Predictions of a model fitted to DFT:

Task: estimate the ML-r2SCAN result for Ni5CuBi3 (space group I4mm).
Answer: J_s 0.028 T

Task: estimate the ML-r2SCAN result for HfCo2Al (space group Fm-3m).
Answer: J_s 0.000 T

Q: What does ML-r2SCAN give for NiAu2Mo (space group Cccm)?
A: The J_s is 0.012 T.

Task: estimate the ML-r2SCAN result for Co3Ge5Bi3PtO23 (space group Cmmm).
Answer: J_s 0.009 T